Machine-learning estimates, not calculations

Crystal  Method  Remark  Work per unit area to separate the interface into two free surfaces [J/m^2]
P-62m Pd2Si(10-10) on Im-3m Mo(110)  ML-r2SCAN+rVV10  -  4.3
TaMoN(001)/Si(110)  ML-r2SCAN+rVV10  this method failed a lab check: work of separation  1.6
Bi2Ru2O7(111)/CaZn2As2(0001)  ML-r2SCAN+rVV10  this method failed a lab check: work of separation  0.9
Nb5N6(10-12)/Ni3C(01-12)  ML-r2SCAN+rVV10  -  2.9
TaN(10-10) [P-6m2]/ZnSnAs2(110)  ML-r2SCAN+rVV10  this method failed a lab check: work of separation  0.5
NbAs2(001)/FeSe2(010)  ML-r2SCAN+rVV10  this method failed a lab check: work of separation  2.2
ZnGeN2(010)/KF(100)  ML-r2SCAN+rVV10  -  0.9
LaGa2(10-12)/FeAl6(100)  ML-r2SCAN+rVV10  -  2